Surrogate-model predictions

At the estimated HSE06 level, the 0 state of Ti(i) in SiC (3C) shows a hopping barrier for long-range diffusion of 2.08 eV. At the ML-predicted r2SCAN level, Pd(i) carrying total charge +2 in ZrO2 (tetragonal) shows a migration barrier of 2.28 eV. At the ML-r2SCAN level, Hf on Ca moving with a neighbouring V_Ca in the 0 charge state in fluorite CaF2 shows a rate-limiting migration barrier of 2.56 eV. At the ML-r2SCAN level, Mn on Ge moving with a neighbouring V_Ge [-1] in germanium shows a migration enthalpy of 1 eV. At the estimated r2SCAN level, substitutional As on the O sublattice diffusing with a O vacancy in charge state +3 in monoclinic HfO2 shows a diffusion barrier of 2.74 eV.